Read every value below as a machine-learned estimate of what the stated method would give, not as a calculation or measurement. Some random noise has been added.

Our ML-HSE06 estimate of the trap binding energy (last interstitial only, all species neutral, positive if trapped) for interstitial nitrogen added to a dopant-vacancy complex of composition Be3V in diamond-cubic Ge (Fd-3m) is about 4.5 eV.
For the molybdenum interstitial located at the Si(100)/AuSn boundary (remark: an idealized interface), the ML-r²SCAN segregation energy (dopant energy at the best interface site minus that inside the semiconductor) is -2.1 eV.
If ML-HSE06 is used for the defect in diamond-cubic germanium made by adding an interstitial nickel atom to a monovacancy with two B substituted in its first shell, the resulting trapping energy (energy released when the neutral cluster binds one more neutral interstitial) is 3.2 eV.
Method: ML-HSE06; property: binding energy of the complex (energy cost of separating the pair) for neutral defects; structure: a palladium–boron defect pair (Pd_{i}–B_{i}) in quartz (silica) (P3221); value: 3.4 eV.
ML-r²SCAN | a film of Ru(0001) on YVO4(100) with 3.4e14 atoms/cm² of hydrogen at the interface (remark: not checked against measurements) | separation energy per unit area (after relaxation, impurity kept on the side that minimizes the energy) | 0.6 J/m²
The total cluster binding energy for the S2Mg2V cluster in diamond-cubic germanium (Fd-3m) (remark: all defects neutral), according to ML-HSE06, is about 6.6 eV.
Turning to the zirconium interstitial located at the Si(100)/Mo3Ge boundary (remark: an idealized interface), the ML-r²SCAN segregation energy amounts to about -2.6 eV.
With ML-HSE06, the binding energy (neutral pair relative to its separate neutral parts, positive if bound) for a single copper adatom and a single chromium adatom side by side in ML WS2 is about 1.57 eV.
What does ML-r²SCAN give for the energy of segregation (dopant at the optimal interface site minus dopant in the semiconductor) of the sulfur-on-Si substitution sitting between the La (fcc) film and the Si(110) surface (remark: an idealized interface)? -4.3 eV.
This section concerns Ba on Al's site next to interstitial F in α-Al2O3 (R-3c), whose binding energy of the complex (positive means attraction) for neutral defects in ML-HSE06 is 0.7 eV.
For Nb on Si's site next to Sc on Si's site in 3C-SiC (F-43m), the complex binding energy (neutral defects, energy released on pairing) at the ML-HSE06 level of theory is 2.2 eV.
